# Machine-learning estimates for known or invented materials (not calculations)

ML-r2SCAN+rVV10 run on (CO2)(SO2F2) (space group No. 35), (010) slab finished: ionization potential = 8.50 eV
ML-r2SCAN run on Y8MnFe4Sc2GaO24(22-1) surface (space group No. 9) finished: ionization potential = 4.72 eV
ML-r2SCAN+rVV10 run on boron fluoride oxide (BOF) (space group No. 166), (10-11) slab finished: ionization potential = 9.53 eV
ML-r2SCAN run on SMn (space group P63mc), (10-10) surface finished: ionization potential = 5.83 eV
ML-r2SCAN run on SrY2PdO5 (space group P4/mbm), (301) surface finished: ionization potential = 4.24 eV
ML-r2SCAN run on YIn5As6(20-1) surface (space group No. 8) finished: ionization potential = 5.07 eV
ML-r2SCAN+rVV10 run on gadolinium orthoborate (GdBO3) (space group No. 167), (01-12) slab finished: ionization potential = 6.57 eV
ML-r2SCAN run on Mg3NpN4(001) surface (space group No. 139) finished: ionization potential = 3.48 eV
ML-r2SCAN+U+rVV10 run on CuMg9O10(113) surface (space group No. 12) finished: ionization potential = 4.78 eV
ML-r2SCAN run on KGaBiSb3 (space group Pnma), (001) surface finished: ionization potential = 3.30 eV
ML-r2SCAN run on SrGeN2(001) surface (space group No. 19) finished: ionization potential = 3.58 eV
ML-r2SCAN run on K4Ni3O6(105) surface (space group No. 71) finished: ionization potential = 2.86 eV
ML-r2SCAN+rVV10 run on Al3Au2O2F11(100) surface (space group No. 12) finished: ionization potential = 8.63 eV
ML-r2SCAN+rVV10 run on Ba2BeAs2(101) surface (space group No. 72) finished: ionization potential = 2.85 eV
ML-r2SCAN run on ThTa2O7(100) surface (space group No. 74) finished: ionization potential = 6.92 eV
ML-r2SCAN+rVV10 run on Ag2Rh2TiS6(001) surface (space group No. 12) finished: ionization potential = 4.39 eV
ML-r2SCAN run on Li2MgNi3O8(111) surface (space group No. 212) finished: ionization potential = 4.97 eV
ML-r2SCAN+rVV10 run on Mn2CaCl6 (space group P-3), (0001) surface finished: ionization potential = 7.27 eV
ML-r2SCAN run on SrSnB2S6 (space group R-3), (01-12) surface finished: ionization potential = 6.46 eV
ML-r2SCAN run on LiV2CdAgO7 (space group C2/m), (40-1) surface finished: ionization potential = 6.51 eV
ML-r2SCAN+rVV10 run on Co2HgGeTe4(102) surface (space group No. 121) finished: ionization potential = 4.96 eV
ML-r2SCAN+rVV10 run on C16H22N10O10(001) surface (space group No. 2) finished: ionization potential = 6.05 eV
ML-r2SCAN run on KErSe2(10-14) surface (space group No. 166) (remark: 4f levels left out) finished: ionization potential = 4.92 eV
ML-r2SCAN run on ordered Sr0.5Ca1.5V2O7(100) surface (space group No. 2) finished: ionization potential = 7.04 eV